SbScSe3 (R3m), Ge atom occupying a Sb lattice site / ML-r²SCAN+rVV10 with HSE06 band edges (remark: further charges may be stable) / (0/-) thermodynamic transition level above the valence band edge 0.00 eV
hexagonal ZnO(0001)A with a rhombohedral Sb(0001) overlayer / ML-r²SCAN+rVV10 with HSE06 band edges (remark: this method failed a lab check) / electron injection barrier 0.02 eV